C27H26O5S (space group P1); ML-HSE (remark: without LO-TO splitting); top zone-centre optical mode 3163 cm⁻¹
crystalline Zr3HfN4–amorphous Al2O3 interface; ML-r²SCAN (remark: a learned potential made the glass; this method failed a lab check); metal gate effective work function 4.0 eV
Ag8TiSe6 (space group Pna21); ML-DD-RSH-CAM with r2SCAN's spin-orbit coupling; predicted Eg 1.2 eV
C9H7AgN2 (space group P2_1), O substitutional on N (ON); ML-HSE (remark: further charges may be stable); E(0/+) - E_VBM 2.0 eV